Estimates for ideal, clean interfaces

According to estimated r2SCAN+rVV10, Pm-3m SrMg(111) on Fd-3m LuIr2(111) has a separation work of 2.76 J m-2. According to estimated r2SCAN+rVV10, NaCl-type InTe(111)/cubic AlP(110) (remark: this method failed a lab check: work of separation) has a separation work of 0.73 J m-2. According to estimated r2SCAN+rVV10, P6/mmm TaB2(10-11) on Pm-3m TmMg(110) has a separation work of 3 J m-2. According to estimated r2SCAN+rVV10, rhombohedral B6As(10-11)/orthorhombic LaLuO3(001) has a separation work of 2.13 J m-2. At the estimated r2SCAN+rVV10 level, cubic LaB6(111)/rhombohedral CaPtF6(01-12) (remark: this method failed a lab check: work of separation) shows a separation work of 1.06 J m-2. According to estimated r2SCAN+rVV10, R-3m PdCoO2(01-12) on Fm-3m Cs2GeF6(111) (remark: this method failed a lab check: work of separation) has a separation work of 0.33 J m-2. At the estimated r2SCAN+rVV10 level, cubic ZnSe(100)/cubic CdF2(110) shows a separation work of 0.96 J m-2. At the estimated r2SCAN+rVV10 level, CsCl-type TiRe(100)/orthorhombic Cu3Sn(001) shows a separation work of 3.43 J m-2. At the estimated r2SCAN+rVV10 level, cubic BaMoO3(100)/tetragonal TiAl(101) shows a separation work of 2.94 J m-2. At the estimated r2SCAN+rVV10 level, Pnma CaTiO3(010) on Fd-3m Ge(110) shows a separation work of 0.85 J m-2. According to estimated r2SCAN+rVV10, orthorhombic NaAlF4(010)/rhombohedral Sb2Te3(0001) has a separation work of 0.22 J m-2. At the estimated r2SCAN+rVV10 level, rhombohedral RbSmO2(10-14)/cubic GaAs(111)A shows a separation work of 0.87 J m-2. At the estimated r2SCAN+rVV10 level, t-ZrO2(101)/trigonal MgO2H2(0001) shows a separation work of 0.52 J m-2. According to estimated r2SCAN+rVV10, t-ZrO2(101)/rhombohedral Bi2Se3(0001) has a separation work of 0.27 J m-2. At the estimated r2SCAN+rVV10 level, tetragonal MoO2(100)/orthorhombic NdBO3(100) (remark: this method failed a lab check: work of separation) shows a separation work of 1.47 J m-2. At the estimated r2SCAN+rVV10 level, Pm-3m RuAl(110) on C2/c BiVO4(110) (remark: this method failed a lab check: work of separation) shows a separation work of 1.36 J m-2. At the estimated r2SCAN+rVV10 level, monoclinic HgCdO2(11-1)/orthorhombic Cs2P3(001) shows a separation work of 0.49 J m-2. At the estimated r2SCAN+rVV10 level, Ga(010) on Nb-ended Nb2AlC(0001) (211 MAX structure) (remark: this method has passed no lab check, and failed one on pairs that react) shows an ideal work of separation (W_sep) of 3.92 J m-2. According to estimated r2SCAN+rVV10, Cmcm ZrSi(001) on Pm-3m ZrIr3(100) has a separation work of 5.2 J m-2. At the estimated r2SCAN+rVV10 level, Fm-3m Ag(100) on P-3m1 AgScSe2(10-10) (remark: this method failed a lab check: work of separation) shows a separation work of 1.13 J m-2. At the estimated r2SCAN+rVV10 level, hexagonal NbSi2(10-10)/zircon-type YVO4(110) (remark: this method failed a lab check: work of separation) shows a separation work of 1.47 J m-2. At the estimated r2SCAN+rVV10 level, tetragonal MoO2(101)/orthorhombic Au2O3(010) (remark: this method failed a lab check: work of separation) shows a separation work of 2.49 J m-2. At the estimated r2SCAN+rVV10 level, orthorhombic YSi(010)/α-CaF2(110) (remark: this method failed a lab check: work of separation) shows a separation work of 1.1 J m-2. According to estimated r2SCAN+rVV10, Ta(110) in contact with rhombohedral MoB2-structured MoB2(01−12) (remark: this method has passed no lab check, and failed one on pairs that react) has an ideal work of separation (W_sep) of 5.16 J m-2. According to estimated r2SCAN+rVV10, monoclinic HfSe3(001)/orthorhombic SrCaSn(100) has a separation work of 1.12 J m-2. At the estimated r2SCAN+rVV10 level, hexagonal BaAg5(11-21)/L12 Ni3Si(100) shows a separation work of 2.69 J m-2. According to estimated r2SCAN+rVV10, Co2Si-type Ni2Ge(100)/orthorhombic Pt3Ge2(101) has a separation work of 2.36 J m-2. At the estimated r2SCAN+rVV10 level, cubic TiW(111) [bcc (111)]/trigonal CaCd2As2(10-11) (remark: this method failed a lab check: work of separation) shows a separation work of 2.53 J m-2. According to estimated r2SCAN+rVV10, Fm-3m LiBr(110) on Pnma La2TiO5(001) has a separation work of 0.94 J m-2. At the estimated r2SCAN+rVV10 level, F-43m ZnTe(100) on P-4m2 InGaAs2(001) [zincblende (100)] shows a separation work of 1.09 J m-2. According to estimated r2SCAN+rVV10, L12 NbRh3(100)/cubic InSb(110) (remark: this method failed a lab check: work of separation) has a separation work of 2.74 J m-2. At the estimated r2SCAN+rVV10 level, orthorhombic TiGe2(010)/columbite-type MgNb2O6(100) (remark: this method failed a lab check: work of separation) shows a separation work of 0.75 J m-2.